Properties predicted by machine learning (not simulated directly)

Within ML-r2SCAN, Sr4Zn3F14 (C2/c) is found to have an electron polaron effective mass of 1.78 m₀.
Within ML-r2SCAN, La2Pt2BiP (No. 26) is found to have a root mean square (RMS) electron velocity on the Fermi surface of 3.31 ×10⁵ m/s.
glassy aluminum zirconium titanium oxide (Zr/(Al+Zr+Ti) = 0.26, Ti/(Al+Zr+Ti) = 0.22) was studied in ML-r²SCAN+rVV10 (remark: a learned potential made the glass), where its average nearest-neighbor bond length equals 1.944 Å.
Ag2GaSbSe4 (No. 31) was studied in ML-r2SCAN, where its B/G equals 3.35.